ML estimates

Within ML-r2SCAN+rVV10 with HSE06 band edges, rhodium (001) on X2 oxyorthosilicate-structured yttrium orthosilicate (−111) is found to have an n-SBH of 3.35 eV.
the Ag host with Y solute at T = 550 K was studied in ML-DFT (r2SCAN), where its free energy of solute segregation to grain boundaries equals -0.42 eV.
Within ML-r2SCAN with HSE06's shift, glassy P-Bi-O (cation ratio P:Bi = 73:27) (remark: a learned potential made the glass; this method failed a lab check) is found to have a predicted band gap energy by the Tauc method of 5.11 eV.
monoclinic AgC2O6Sc in C2/c was studied in ML-hybrid DFT (HSE06), where its clamped-ion dielectric permittivity ε(∞) equals 3.14.
Within ML-DFT (r2SCAN), tetragonal bismuth zirconium tantalum oxide (BiZrTaO6) in P4_2nm (remark: without LO-TO splitting) is found to have a top zone-centre optical mode of 802 1/cm.
monoclinic indium zinc telluride (InZn5Te6) in C2/m was studied in ML-r2SCAN+rVV10, where its free-carrier plasma frequency equals 2.19 eV.
Within an ML model of a learned potential, glassy La-Al-Ta-Si-O (cation ratio La:Al:Ta:Si = 31:28:26:15) is found to have a mass per unit volume of 5.52 g/cm^3.
Within ML-r2SCAN+rVV10 with HSE06 band edges, a film of cubic antiperovskite Ca3PN (110) on trigonal SrMg2Bi2 (0001) is found to have a valence-band edge of Ca3PN above that of SrMg2Bi2 of -0.35 eV.
the InGaS3 bilayer was studied in ML-r2SCAN+rVV10 (remark: this method failed a lab check), where its separation energy per unit area equals 0.259 J m⁻².
A (210) slab of orthorhombic FePd2 intermetallic in Pnma was studied in ML-DFT (r2SCAN), where its surface energy equals 1.67 J m⁻².
Within ML-r2SCAN+rVV10, hexagonal boron nitride (0001)/hexagonal Hf5Ge3 (10-10) (remark: this method failed a lab check) is found to have a work of separation per unit area of 0.83 J m⁻².
A neutral Fe vacancy in tetragonal FeCo2Ir intermetallic in P4/mmm (Fe-rich) was studied in ML-DFT (r2SCAN), where its formation enthalpy equals 1.98 eV.
Within ML-DFT (r2SCAN), a (103) slab of tetragonal barium copper sulfide (BaCu2S3) in P4_12_12 is found to have a surface energy of 0.41 J m⁻².
Within ML-DFT (r2SCAN), tetragonal silver magnesium gallium oxide (AgMg2GaO4) in I-42m is found to have an electron band mass of 0.34 mₑ.
a film of monoclinic lead sesquioxide (10-1) on cubic cadmium telluride (110) was studied in ML-r2SCAN+rVV10 with HSE06 band edges, where its valence-band edge of Pb2O3 above that of CdTe equals -1.22 eV.
Within ML-DFT (r2SCAN), orthorhombic lanthanum magnesium silicide (LaMgSi2) in Cmmm is found to have a bulk modulus B of 76 GPa.